Machine-learning estimates, not calculations

Calculations on substitutional molybdenum on the hafnium sublattice next to sodium at a hafnium site in HfO2 (space group Pca21) with surrogate HSE06 yield a binding energy of the complex formed via Mo_Hf(-1) + Na_Hf(-3) → Mo_Hf–Na_Hf(-4) of -0.33 eV.
With ML-estimated HSE06, we obtain for the nearest-neighbour pair of one K atom in place of a host Ga atom and a single K atom replacing Ga in zinc-blende GaAs (space group F-43m) a binding energy (positive if they attract) (Fermi level at mid-gap) of 0.16 eV.
With surrogate HSE06, we obtain for O on N's site next to interstitial Ga in wurtzite GaN a binding energy (positive if they attract) (Fermi level at the conduction band's bottom) of 0.82 eV.
Calculations on the Sb_Si-Y_Si complex in beta-Si3N4 with ML-predicted HSE06 yield a binding energy associated with Sb_Si(+1) + Y_Si(-1) → Sb_Si–Y_Si(0) of 0.58 eV.
Calculations on F on O's site next to interstitial Na in α-quartz SiO2 with ML-estimated HSE06 yield a reaction energy gain for F_O(-1) + Na_i(+1) → F_O–Na_i(0) of 1.71 eV.
With estimated HSE06, we obtain for a nearest-neighbor pair of a missing gallium atom and calcium in place of one gallium atom in beta-Ga2O3 a binding energy associated with Ca_Ga(-1) + v_Ga(-1) → Ca_Ga–v_Ga(-2) of 0.02 eV.
Calculations on Al on Hf's site next to W on Hf's site in Hf0.5Zr0.5O2 in hafnia's polar orthorhombic form, with Hf and Zr in alternate (001) planes with ML-HSE06 yield an association energy for Al_Hf(-1) + W_Hf(+1) → Al_Hf–W_Hf(0) of 0.37 eV.
Calculations on the S_O substitutional defect adjacent to Zn on the Ge sublattice in quartz-type GeO2 with ML-HSE06 yield a binding energy (Fermi level at the host's own trapped hole's level) of 4.61 eV.